Neural-network predictions (not first-principles results):

According to ML-r2SCAN+rVV10, Tl(0001) on GeO2(0001) (quartz structure) (remark: this method failed a lab check) has a work of separation of 0.35 J/m².
At the ML-r2SCAN+rVV10 level, a film of niobium(110) on vanadium monoboride (101) (remark: this method failed a lab check) shows a work of separation of 4.76 J/m².
According to ML-r2SCAN+rVV10, a film of rhodium(111) on diplatinum silicide (112) (remark: this method failed a lab check) has a work of separation of 3.86 J/m².
According to ML-r2SCAN+rVV10, a film of lead(001) on SrVO$_{3}$(110) (remark: this method failed a lab check) has a work of separation of 0.48 J/m².
According to ML-r2SCAN+rVV10, a film of ruthenium(0001) on yttrium oxide (110) (remark: this method failed a lab check) has a work of separation of 1.46 J/m².
According to ML-r2SCAN+rVV10, a film of scandium trialuminide (111) on vanadium monoboride (101) (remark: this method failed a lab check) has a work of separation of 3.39 J/m².
At the ML-r2SCAN+rVV10 level, CuAu(101) on ZnO(11−20) (wurtzite structure) (remark: this method failed a lab check) shows a work of separation of 1.24 J/m².
According to ML-r2SCAN+rVV10, a film of bismuth(0001) on scandium phosphate (100) (remark: this method failed a lab check) has a work of separation of 0.30 J/m².
At the ML-r2SCAN+rVV10 level, a film of CuAu(101) on zinc blende-type silicon carbide (110) (remark: this method failed a lab check) shows a work of separation of 2.41 J/m².
According to ML-r2SCAN+rVV10, a film of potassium(110) on dimolybdenum nitride (001) (remark: this method failed a lab check) has a work of separation of 0.90 J/m².
At the ML-r2SCAN+rVV10 level, a film of scandium trialuminide (111) on yttrium diboride (10$\bar{1}$1) (remark: this method failed a lab check) shows a work of separation of 2.34 J/m².
According to ML-r2SCAN+rVV10, a film of titanium nitride (001) on ditungsten boride (101) (remark: this method failed a lab check) has a work of separation of 2.97 J/m².